- Rh5ZnIn6 in Pmmn, (011) surface: an ML model of the study of adsorption in HSE06+D4 (starting from r2SCAN's structures) adsorption energy of CO by HSE06+D4 -1.95 eV
- GaAs/InAlAs (75% In) heterojunction, coherently strained to (110)-oriented AlAs0.5P0.5: ML-HSE06 with spin–orbit coupling (remark: this method failed a lab check) electron barrier from the first layer into the second -0.47 eV
- TmRhGe3 (thulium rhodium germanide) in I4mm, tetragonal, (110) slab: ML-r2SCAN surface energy 0.99 J/m2
- VB/GaAs(001) contact: ML-r2SCAN interface energy 2.26 J/m²
- Sr2Cd2Te3Se in Pmm2, orthorhombic: ML-HSE06 estimated band gap 1.83 eV
- NaSN in P63/mmc, hexagonal: ML-r2SCAN+rVV10, quasi-harmonic to first order mean linear thermal expansion at 300 K by r2SCAN 34.3 10⁻⁶/K
- face-centered cubic Pd, neutral point defect V_Pd, Pd-rich: ML-r2SCAN formation energy 1.16 eV
- KY(TeO3)2 in Pnma, orthorhombic: ML-HSE06 electronic permittivity 3.19
- amorphous tin-silicon-sulfur (37 at.% Sn, 37 at.% Si and 26 at.% S): an ML model of a learned potential density 4.13 g/cm³
- AgIn5Se8 (silver indium selenide) in Pmma, orthorhombic: ML-r2SCAN+rVV10 formation energy -0.62 eV/atom
- CuAl2Si (copper aluminum silicide) in I-4m2, tetragonal, (112) slab: ML-r2SCAN surface energy 0.77 J/m2
- Bi7Nb3O18 (bismuth niobium oxide) in P1, triclinic, point defect H_i: ML-DD-RSH-CAM (remark: further charges may be stable) transition level above valence band (+1/0) 3.35 eV
- NaTmMo2O8 (sodium thulium molybdenum oxide) in P4/nnc, tetragonal, temperature: 300: ML-r2SCAN mean lattice thermal conductivity with one isotope of each element at 300 K by the Boltzmann equation in r2SCAN 1.67 W/(m K)
- BaSi7N10 in Pc, monoclinic, point defect C_N, optimal growth conditions for forming the defect: ML-r2SCAN with HSE06 band edges (remark: further charges may be stable) formation energy with Fermi level in mid gap 1.24 eV
- amorphous silicon-tellurium-sulfur (54 at.% Si, 15 at.% Te and 31 at.% S): ML-r2SCAN+rVV10 (remark: a learned potential made the glass) density 2.78 g/cm³
- WSi2(001)/MoSe2(0001): ML-r2SCAN+rVV10 (remark: this method failed a lab check) work of separation 0.58 J/m²
- ClCu2TeO6 in C2/c, monoclinic, one chlorine and one copper atom with their lattice sites swapped, charge: 0: ML-r2SCAN energy to exchange two nearby atoms 2.56 eV
- Ba2AlV3O11 in P-1, (011) surface: ML-r2SCAN ionization potential 7.02 eV
- NaNiPS4 in I4/mcm, tetragonal, neutral point defect V_Ni, Ni-rich: ML-r2SCAN+rVV10 formation energy 2.01 eV
- Cu2SeS in P4/nmm, (112) surface: ML-LDA work function 5.59 eV
- BiVO4 (bismuth vanadium oxide) in Cmcm, orthorhombic, (112) slab, from the bulk band edges: ML-HSE06 ionization potential 7.89 eV
- Ra5Si8O21(100) slab in C2/c, monoclinic, from the bulk band edges: ML-HSE06 ionization potential 6.97 eV
- Rb3YSc2Se6 (rubidium yttrium scandium selenide) in C2/m, monoclinic: ML-r2SCAN+rVV10 hole mass 0.64 m_e
- 4H-SiC–Ba0.7Zr0.3O1.3 interface: ML-r2SCAN with hybrid band edges (remark: a learned potential made the glass; this method failed a lab check) electron barrier -0.06 eV
- KTh2S2Se(0001) slab in P-3m1, trigonal: ML-PBEsol work function 1.67 eV
- amorphous gallium-silicon-selenium (32 at.% Ga, 7 at.% Si and 61 at.% Se): ML-HSE06 (remark: a learned potential made the glass) estimated gap without tail states 2.56 eV
- BaAu2GeSeS3 in P1, triclinic: ML-r2SCAN and r2SCAN+rVV10 electronic permittivity 6.53
- GeSn (12.5% Sn)/AlAsSb (25% Sb) heterojunction, coherently strained to (001)-oriented In0.25Ga0.75As: ML-HSE06 with spin–orbit coupling (remark: this method failed a lab check) electron barrier from the first layer into the second 0.30 eV
- TiMnRh4Zn2 in P4/mmm: ML-r2SCAN estimated band gap 0.00 eV
- Sn2O3 (tin oxide) in R-3, rhombohedral, (0001) slab: ML-r2SCAN ionization potential 5.61 eV
- amorphous Si0.917N0.083:H (4 at.% H, ρ = 2.513 g/cm³): ML-r2SCAN+rVV10 (remark: a learned potential made the glass) Young's modulus 128 GPa
- TiTa2WReB4C3 in P3m1, trigonal: ML-r2SCAN resistivity at 300 K 29.3 μΩ cm